Formula	Symmetry	System	Functional	Specific surface energy [J/m^2]
Ti2CTe2(10-10) surface	P-3m1, No. 164	-	ML-DFT-r2SCAN	0.23
CsZn3I7	P3m1	(0001) surface	ML-r²SCAN+rVV10	0.14
Ti15Sn4OsO40(010) surface	P-1, No. 2	-	ML-DFT-r2SCAN	1.05
ScCu6Fe2(113) surface	P4/mmm, No. 123	-	ML-DFT-r2SCAN	1.74
HfTaFe2(103) surface	P4/mmm, No. 123	-	ML-DFT-r2SCAN	2.50
SrPt2AuB(20-21) surface	P6_3/mmc, No. 194	-	ML-DFT-r2SCAN	1.11
Ru3GaO	Pm-3m	(100) surface	ML-r²SCAN+rVV10	1.77
MgTeO4(100) surface	P4/m, No. 83	-	ML-DFT-r2SCAN	0.60